compound, symmetry, system, functional, remark, result
(100)-oriented CoH₅Sr₂ surface, P4/nmm, from the bulk band edges, ML-r²SCAN, -, ionization potential 2.92 eV
Hf2Pd9Sn, P4/mmm, -, ML-r²SCAN, -, estimated band gap 0.00 eV
rhenium, P6₃/mmc, dilute In impurity, ML-r²SCAN, -, heat of solution from its element 1.60 eV
Bi₄O₁₁V₂, P-4n2, -, ML-HSE06, -, estimated band gap 3.57 eV
amorphous Ga₀.₄₉Si₀.₂₅Ir₀.₁₈W₀.₀₈, -, -, ML-r²SCAN, a learned potential made the glass; the modulus is about 15% above a fully relaxed glass's, Young's modulus 117 GPa
"amorphous silicon hafnium oxynitride (Hf/(Si+Hf) = 0.21, N/(N+O) = 0.05)", -, -, ML-r²SCAN, a learned potential made the glass, formation energy -2.86 eV/atom
(01-2)-oriented As₈Ga₂Ge₃Mg₃ surface, P1, -, ML-r²SCAN+rVV10, -, surface energy 0.81 J/m²
amorphous Zn₀.₅₆In₀.₃₂Ga₀.₁₂Ox, -, -, ML-r²SCAN+rVV10, a learned potential made the glass, formation energy -1.68 eV/atom
zinc fluoride, P2₁/c, -, ML-HSE06, -, electronic permittivity 2.27
amorphous Sn73As16Ga7Ni4 oxide, -, -, ML-r²SCAN, a learned potential made the glass, static dielectric constant 13.7
O₁₈TeW₂Zn₉, Pmn2₁, -, ML-r²SCAN, -, mean electron mass 0.47 electron masses
Cu2MgPtO4, Cmmm, -, ML-r²SCAN+U, -, energy of formation -1.28 eV per atom